Fe16 P7 Si1 Y4 [P4_2/mnm] was studied in ML-r²SCAN, where its spin polarization at the Fermi level equals -39 %.

Within ML-r2SCAN+rVV10 with HSE06 band edges, R-3m Sb(0001) on Pnma CaH2(100) (remark: this method failed a lab check) is found to have a hole injection barrier of 2.04 eV.

Ag4 Cu3 [R3m] was studied in ML-r²SCAN, where its DOS(E_F) equals 0.282 per eV per atom.

Within ML-r²SCAN, Cr1 Ir14 Pd1 [P4/mmm] is found to have a spin-orbit-corrected formation energy per atom of -0.04 eV/atom.

La2Ca6Si [Fm-3m] was studied in ML-r²SCAN, where its plasmonic quality factor −ε_1/ε_2 at 633 nm equals 0.44.

Within ML-r2SCAN+U, Ge1 Mn6 O12 Sm1 [I4_1/acd] is found to have a C12 of 140 GPa.

K2 O13 Ra1 V4 Zn1 [I4/mmm] was studied in ML-r2SCAN shifted to the HSE06 gap, where its constringence equals 25.5.

Within ML-r²SCAN, Hf1 Pd6 Sr2 [Fm-3m] is found to have an interband ε_2 at 5 eV of 6.76.

Au4 Fe5 Ge6 Zr10 [P4/mmm] was studied in ML-r²SCAN, where its estimated band gap with SOC equals 0.00 eV.

Cu4 H1 La2 Pt6 [Cmm2] was studied in ML-r²SCAN, where its cell volume per atom equals 16.3 Å³ per atom.

Within ML-r2SCAN+U, Mn1 O2 Ra1 [P3_121] is found to have a Weiss constant θ of -322 K.

ordered SnTe0.5S1.5 [Pm] was studied in ML-r2SCAN+rVV10 shifted to the HSE06 gap, where its ideal solar cell efficiency η (thickness L = 0.5 μm, direct absorption) equals 17.3 %.